At the ML-r2SCAN+rVV10 level, the (010) surface of KGeF3 in P21/m (from the bulk band edges) shows an ionization energy of 6.1 eV.
At the ML-r2SCAN+rVV10 level, the (001) facet of monoclinic Mg$_3$ScBi$_3$ in P2$_1$/c (from the bulk band edges) shows an ionization energy of 4.2 eV.
At the ML-HSE level, the (40$\bar{1}$) facet of monoclinic MgAl$_4$O$_7$ in C2/c (from the bulk band edges) shows an ionization energy of 8.9 eV.
At the ML-HSE level, the (10$\bar{1}$) facet of monoclinic Hg$_2$Ag$_2$ThSe$_5$ in C2/m (from the bulk band edges) shows an ionization energy of 5.7 eV.
At the ML-r2SCAN+rVV10 level, the (10$\bar{1}$) facet of monoclinic Zn$_2$Sn$_2$As$_3$P in Cc (from the bulk band edges) shows an ionization energy of 5.0 eV.
At the ML-HSE level, the (101) facet of tetragonal PrAsS$_4$ in I4$_1$/acd (from the bulk band edges) (remark: 4f levels left out) shows an ionization energy of 6.4 eV.
At the ML-r2SCAN+U+rVV10 level, the (001) surface of CuTeCl5 in P-1 (from the bulk band edges) shows an ionization energy of 6.6 eV.
According to ML-r²SCAN, the (101) facet of tetragonal barium manganese arsenide in I4/mmm (from the bulk band edges) has an ionization energy of 4.2 eV.
At the ML-r²SCAN level, the (110) facet of orthorhombic ZnCu$_5$AgTeF$_8$ in Pna2$_1$ (from the bulk band edges) shows an ionization energy of 5.2 eV.
At the ML-HSE level, the (10$\bar{1}$) facet of monoclinic BaBiVO$_5$ in C2/m (from the bulk band edges) shows an ionization energy of 6.9 eV.
At the ML-HSE level, the (011) facet of orthorhombic SrIn$_2$Se$_4$ in Cccm (from the bulk band edges) shows an ionization energy of 6.5 eV.
At the ML-r²SCAN level, the (101) facet of orthorhombic CaCu$_2$S$_2$ in Pnma (from the bulk band edges) shows an ionization energy of 4.3 eV.
According to ML-r2SCAN+rVV10, the (101) surface of ZnAlAsSe in Pmm2 (from the bulk band edges) has an ionization energy of 5.5 eV.
At the ML-HSE level, the (100) facet of tetragonal Ag$_2$AlNdO$_4$ in I$\bar{4}$ (from the bulk band edges) (remark: 4f levels left out) shows an ionization energy of 6.5 eV.
According to ML-r²SCAN, the (0001) facet of rhombohedral Al$_2$AsP in R3m (from the bulk band edges) has an ionization energy of 5.6 eV.
According to ML-HSE, the (111) facet of triclinic C$_{10}$H$_{16}$O$_4$S$_2$ in P$\bar{1}$ (from the bulk band edges) has an ionization energy of 6.2 eV.